Crystal  Space group  Theory  Logarithmic derivative of the magnetic moment with respect to volume
Ti2Fe3Ga  P63/mmc  ML-DFT-r2SCAN  1.7
Sn2Fe2OS2I2  I4/mmm  ML-DFT-r2SCAN  0.1
Cr2Sn2O7  C2/m  ML-r2SCAN+U  0.1
CuNiCo4S8  F-43m  ML-DFT-r2SCAN  5.3